Approximate values: calculated results with some random noise added.

Approximate DFT-HSE06 complex binding energy (positive = bound) for neutral defects for a defect pair of Si on the Hf site and Al incorporated on the Si sublattice in hafnium silicate (HfSiO4) (I4_1/amd) (remark: Al_Si–Si_Hf can rearrange into a lower defect): about 0.80 eV.
This section concerns a fluorine divacancy in fluorite calcium fluoride, whose complex binding energy (positive = bound) for neutral defects in approximate DFT-HSE06 is 0.6 eV.
Checked the approximate DFT-HSE06 complex binding energy (positive = bound) for neutral defects for Ge on Zr's site next to a vacancy of Zr in monoclinic ZrO2 (P21/c) (remark: the host may rearrange around Ge_Zr–v_Zr(0); the host may rearrange around v_Zr(0); v_Zr can rearrange into a lower defect) and got about 0.5 eV.
In the case of Sn on Ge's site next to interstitial Li in diamond-cubic Ge (Fd-3m), the complex binding energy (positive = bound) for neutral defects from approximate DFT-HSE06 is about -0.08 eV.
The approximate DFT-HSE06 value of the complex binding energy (positive = bound) for neutral defects for a defect pair of Ga on the Zn site and Ga on the Zn site in IGZO (InGaZnO4) (P2/m, ordered alloy) is -0.11 eV.
For La on Sr's site next to Na on Sr's site in tetragonal SrTiO3 (I4/mcm) (remark: sensitive to the host's soft mode; the perfect host can distort, which the reference lacks), approximate DFT-HSE06 gives the complex binding energy (positive = bound) for neutral defects as about 2.9 eV.
For Cl on O's site next to Mg on Al's site in alpha-Al2O3 (R-3c), the complex binding energy (positive = bound) for neutral defects at the approximate DFT-HSE06 level of theory is about 7.63 eV.
Using approximate DFT-HSE06, we find that the complex binding energy (positive = bound) for neutral defects for a defect pair of P incorporated on the Si sublattice and C incorporated on the Si sublattice in quartz (silica) (P3_221) is 1.81 eV.
Note on N on C's site next to a vacancy of Si in 3C-SiC (F-43m) (remark: v_Si can rearrange into a lower defect): complex binding energy (positive = bound) for neutral defects with approximate DFT-HSE06 is 2.65 eV.
Within the approximate DFT-HSE06 approximation, the complex binding energy (positive = bound) for neutral defects for a defect pair of Ge incorporated on the Al sublattice and C incorporated on the O sublattice in α-aluminum oxide takes the value about 4.12 eV.
